# ML estimates (not first-principles results)

Formula & Symmetry & System & Method & Remark & Result \\
\hline
orthorhombic scandium(III) molybdate & - & O-site N & ML-r2SCAN with HSE06 band edges & further charges may be stable & transition level above valence band (+1/0) 1.56 eV \\
Zr4C3N & R-3m & (01-18) surface & ML-DFT (LDA) & - & surface energy 1.86 J/m² \\
TaZnSi2PtW & Pnma & - & ML-DFT (r2SCAN) & - & bulk modulus 213 GPa \\
a-(MgO)$_{0.427}$(SiO$_2$)$_{0.406}$(TiO$_2$)$_{0.125}$(Al$_2$O$_3$)$_{0.042}$ & - & - & ML-hybrid DFT (HSE06) & a learned potential made the glass & estimated gap with tail states 4.64 eV \\
In$_5$Sb$_3$Br$_{12}$Cl$_8$ & C2/m & - & ML-hybrid DFT (HSE06) & - & estimated band gap 2.85 eV \\
AlAsSb (6.25% Sb)/In$_{0.625}$Al$_{0.125}$Ga$_{0.25}$As heterostructure, (001) orientation, at the in-plane lattice constant of GaAs & - & - & ML-HSE06 with spin–orbit coupling & this method failed a lab check & hole barrier from the first layer into the second -0.53 eV \\
SnGeO$_4$ & I4$_1$md & O-site Cl & ML-r2SCAN with HSE06 band edges & further charges may be stable & transition level above valence band (+1/0) 3.03 eV \\
amorphous Ta2O5 on InP & - & - & ML-r2SCAN with hybrid band edges & a learned potential made the glass; this method failed a lab check & electron barrier 1.84 eV \\
Fr2KNa12Br15 & Pbcn & - & ML-r2SCAN+rVV10 & - & estimated band gap 4.59 eV \\
a-Ga$_{12}$Ge$_8$Sb$_{30}$Se$_{50}$ (at.%) & - & - & ML-r2SCAN with HSE06's shift & a learned potential made the glass; this method failed a lab check & estimated Tauc gap 0.93 eV \\
TiPb$_3$O$_5$ & Pnma & - & ML-DFT (r2SCAN) & - & electronic permittivity 5.27 \\
GaAsP (50% P)/Al$_{0.375}$Ga$_{0.625}$As$_{0.6875}$Sb$_{0.3125}$ heterostructure, (001) orientation, at the in-plane lattice constant of GaAs & - & - & ML-HSE06 with spin–orbit coupling & this method failed a lab check & hole barrier from the first layer into the second -0.45 eV \\
LaAcH$_3$N & C2/m & - & ML-DFT (r2SCAN) & - & formation energy -0.96 eV per atom \\
MgSrAsF & P4/nmm & (001) surface plane, from the bulk band edges & ML-DFT (r2SCAN) & - & ionization energy 3.42 eV \\
In0.8125Ga0.1875As0.375P0.625/In0.6875Al0.3125P on In0.375Ga0.625As(110) & - & - & ML-HSE06 with spin–orbit coupling & this method failed a lab check & electron barrier from the first layer into the second 0.46 eV \\
ZrYGe & P4/nmm & (001) surface plane & ML-RPBE & - & adsorption energy of H by RPBE -0.18 eV \\
Sc$_3$AsS$_2$ & C2/m & - & ML-DFT (r2SCAN) & - & plasma frequency 4.64 eV \\
ZnIn2Se2S2 & P1 & - & ML-r2SCAN+rVV10 & - & electron effective mass 0.194 electron masses \\
Al$_5$C$_3$N & P6$_3$/mmc & Al-site Mg & ML-hybrid DFT (HSE06) & further charges may be stable & transition level above valence band (0/-1) 0.06 eV \\
a-Pr$_{0.7}$Al$_{0.3}$O$_{1.5}$ on top of 1L-WSe$_2$ & - & - & ML-r2SCAN with hybrid band edges & a learned potential made the glass; this method failed a lab check; 4f levels left out & electron barrier 2.81 eV \\
Pd$_2$Sn$_4$Mg$_5$Cs$_3$ & P2/c & - & ML-DFT (r2SCAN) & - & estimated band gap 0.00 eV \\
Pd (palladium) & - & dilute-limit Sn incorporation & ML-DFT (r2SCAN) & - & heat of solution from its element -2.04 eV \\
BN (0001) [P6$_3$/mmc] on a BaTiO$_3$ (100) [Amm2] substrate & - & - & ML-r2SCAN+rVV10 with HSE06 band edges & - & valence offset (film less substrate) 0.73 eV \\
ZnS0.25Se0.25Te0.5/Hg0.3125Mg0.6875S0.875Te0.125 on InP(001) & - & - & ML-HSE06 with spin–orbit coupling & this method failed a lab check & hole barrier from the first layer into the second 0.80 eV \\